Machine-learning estimates, not calculations

Crystal & Symmetry & Case & Method & Remark & Result \\
\hline
monoclinic ZrO2 & - & Sr at a Zr site beside a Mn atom occupying a Zr site & ML-HSE06 & - & binding energy associated with Mn_Zr(-1) + Sr_Zr(-2) → Mn_Zr–Sr_Zr(-3) 0.01 eV \\
monoclinic HfO2 & P21/c & vacancy of O next to interstitial Ni & estimated HSE06 & shallow levels aren't counted & position of the +3/+2 level above the VBM 2.22 eV \\